Estimates, from a fitted model

# ML-estimated average volume per atom [Å³]
H4C4.9S0.1IBrN2 is 14.9
Er2CuSi4O12 is 12.5
Tm1.94Sm0.06Fe2O5 is 12.0
Li2SnTe3 is 31
Fe3SC10O10 is 16.0
Nd3Ru5O12 is 12.1
Rb3AlAs2 is 35
Ba3Te2Ge2 is 36
C14H12NTe2Mo2 is 12.2
Cu3PbI2Cl2O8 is 16.9
Ba4Mn6Bi2O19 is 12.7
SrLa2MnS5 is 24
Ag2Ga0.9Al0.1 is 16.7
FeCoVO5 (Pnma) is 11.6
KYb2O5 is 13.9
Yb3CoSe6 is 23
Cs2In2Bi3 (P21/c) is 41
Ca2NiTe4O10Cl2 is 16.7
PdW2RuO10 is 13.4
Mn2N is 10.3
Ca12NbIn6As9 is 25
Na2Dy6Mo5S2O29 is 13.3
OsSi4I2O4 is 22
CoTa3 is 16.2